Surrogate-model predictions

[ML-estimated r2SCAN] BeO, P in interstitial configuration carrying total charge +1, wurtzite: migration enthalpy = 1.77 eV
[ML-predicted HSE06] Si3N4 [P63/m], C migration by the vacancy mechanism, β-phase, on N's site, paired with a vacancy of N, charge +2: hopping barrier for long-range diffusion = 3.95 eV
[estimated HSE06] In2O3 [Ia-3], interstitial Mo diffusion, bixbyite, charge +3: activation energy for migration = 1.76 eV
[ML-estimated r2SCAN] InP, C on P moving with a neighbouring V_P carrying total charge 0, zinc-blende: rate-limiting migration barrier = 2.12 eV
[estimated r2SCAN] ZnO, interstitially diffusing B carrying total charge +1, wurtzite: rate-limiting migration barrier = 1.15 eV
[ML-r2SCAN] Si [Fd-3m], Lu substituting Si and migrating via a Si vacancy carrying total charge +3, diamond-cubic: long-range migration barrier = 2.25 eV
[ML-predicted r2SCAN] GeO2, +1 state of Co on interstitial sites, α-quartz: energy barrier for diffusion (excluding formation) = 0.31 eV
[ML-predicted HSE06] MgO [Fm-3m], vacancy-assisted As on O sites (with V_O) in the +3 charge state, rock-salt: long-range migration barrier = 2.59 eV
[ML-HSE06] LaAlO3 [R-3c], N interstitial with charge +1, rhombohedral: migration barrier = 2.04 eV
[ML-r2SCAN] C, substitutional Hf on the C sublattice diffusing with a C vacancy carrying total charge -2, diamond-cubic: rate-limiting migration barrier = 8.77 eV
[ML-predicted r2SCAN] GaAs [F-43m], vacancy-mediated Fe diffusion, zinc-blende, on Ga's site, paired with a vacancy of Ga, charge -2: activation energy for migration = 1.98 eV
[estimated HSE06] tetragonal ZrO2, N on O moving with a neighbouring V_O in charge state -1: energy barrier for diffusion (excluding formation) = 2.43 eV
[ML-estimated r2SCAN] GaP, Nb in interstitial configuration, q = 0, zinc-blende: energy barrier for diffusion (excluding formation) = 1.57 eV
[ML-r2SCAN] InGaAs2 [P-4m2], Ti_i, q = 0, ordered zinc-blende: kinetic barrier to long-range diffusion = 0.81 eV
[surrogate HSE06] HfO2 [Pca21], As_O + V_O complex in charge state +3, polar orthorhombic: migration barrier = 1.88 eV
[estimated r2SCAN] SiGe, diffusing O interstitials carrying total charge -2, ordered zinc-blende: activation energy for migration = 1.74 eV
[ML-predicted r2SCAN] Y3Al5O12, interstitial Co atom in charge state +2, garnet: long-range migration barrier = 0.66 eV
[ML-predicted HSE06] ZnTe [F-43m], vacancy-assisted La on Zn sites (with V_Zn) in the -1 charge state, zinc-blende: diffusion barrier = 1.65 eV
[ML-estimated HSE06] germanium, mobile interstitial Nb carrying total charge +1: rate-limiting migration barrier = 1.35 eV
[estimated HSE06 hybrid DFT] Cu2O [Pn-3m], vanadium migration by the interstitial mechanism, cuprite, charge +4: migration barrier = 0.94 eV
[ML-predicted DFT-r2SCAN] 4H-carborundum, vacancy-mediated vanadium diffusion on the C sublattice, q = -1: migration barrier = 4.62 eV
[estimated r2SCAN] bixbyite Sc2O3, interstitial Fe atoms [0]: migration barrier = 0.95 eV
[ML-r2SCAN] BN, interstitial Nb with charge +2, hexagonal: migration barrier = 0.67 eV
[surrogate HSE06] LiTaO3 [R3c], S migration by the interstitial mechanism, rhombohedral, charge 0: migration barrier = 0.83 eV
[ML-estimated r2SCAN] BAs [F-43m], Nb interstitial in the -1 charge state, zinc-blende: hopping barrier for long-range diffusion = 2.59 eV
[ML-predicted HSE06] ZnSe [F-43m], Ti substituting Zn and migrating via a Zn vacancy in charge state 0, zinc-blende: activation energy for migration = 1.56 eV
[ML-predicted DFT (r2SCAN)] zinc-blende ZnS, interstitial vanadium diffusion, q = +2: migration barrier = 1.26 eV
[surrogate r2SCAN] SnO, interstitially diffusing H with charge -1, tetragonal: activation energy for migration = 0.49 eV
[estimated r2SCAN] TiO2, interstitial Cl atoms carrying total charge +3, anatase: energy barrier for diffusion (excluding formation) = 1.45 eV
[ML-predicted r2SCAN] GaSb [F-43m], Ar migration by the interstitial mechanism, zinc-blende, charge 0: migration barrier = 0.97 eV
[surrogate r2SCAN] CdTe, P on interstitial sites with charge +5, zinc-blende: migration enthalpy = 1.69 eV
[estimated HSE06] bixbyite Y2O3, Si substituting O and migrating via a O vacancy in charge state +2: migration enthalpy = 2.07 eV